Neither calculated nor measured, every value below is a machine-learned model's estimate of what the named method would find. Some random noise has been added.

The bulk-to-interface segregation energy obtained with surrogate DFT (r2SCAN) for the TaB/SiGe (110) heterointerface hosting the zinc-on-Si substitution (remark: an idealized interface) is about -1.1 eV.
As for the Au/Si (001) interface with substitutional boron (remark: an idealized interface), the dopant segregation energy (positive if the dopant prefers the semiconductor interior to every interface site) with surrogate DFT (r2SCAN) comes out at -0.72 eV.
We consider one zirconium atom in an interstitial position at the interface that Si (001) forms with HfGe (remark: an idealized interface), for which the surrogate DFT (r2SCAN) interfacial dopant segregation energy is -3.58 eV.
The predicted dopant segregation energy (best interface site relative to the semiconductor interior, negative if the interface is preferred) for one oxygen atom in an interstitial position at the buried interface of Sr (fcc)-covered Si (001) (remark: an idealized interface), using surrogate DFT (r2SCAN), is -2.4 eV.
Note that the surrogate DFT (r2SCAN) segregation energy (negative when the best interface site is more stable than a site inside the semiconductor) for silver at an interstitial site at the interface of Si (110) with an overlayer of LaSn3 (relaxed from COD 5910073) (remark: an idealized interface) is -3.35 eV.
The interfacial segregation energy for one sulfur atom in place of a host Si atom at the boundary between SiGe (001) and a film of EuSi2 (remark: an idealized interface), according to surrogate DFT (r2SCAN), is about -1.6 eV.
Modelling chlorine at an interstitial site at the boundary between Si (001) and a film of HfSiO4 (remark: an idealized interface; a learned potential made the glass) with surrogate DFT (r2SCAN), one finds that the energy of segregation (dopant at the optimal interface site minus dopant in the semiconductor) is -4.5 eV.
The predicted segregation energy (final minus initial energy as the dopant leaves the semiconductor interior for the best interface site) for beryllium at a site normally held by Si at the interface between Au2Ga (relaxed from COD 1510410) and Si (001) (remark: an idealized interface), using surrogate DFT (r2SCAN), is about -1.51 eV.
The surrogate DFT (r2SCAN) number for the segregation energy (negative when the best interface site is more stable than a site inside the semiconductor) of a single sodium interstitial at the IrO2/Si (110) interface (remark: an idealized interface) is -2.51 eV.
Surrogate DFT (r2SCAN) puts the segregation energy (final minus initial energy as the dopant leaves the semiconductor interior for the best interface site) for the Ti_i defect located at the Si (110)/Sb (arsenic type) boundary (remark: an idealized interface) at -0.2 eV.
As for the Ga2O3/Si (001) heterointerface hosting substitutional zinc on the Si site (remark: an idealized interface; a learned potential made the glass), the segregation energy (negative when the best interface site is more stable than a site inside the semiconductor) with surrogate DFT (r2SCAN) comes out at 0.3 eV.
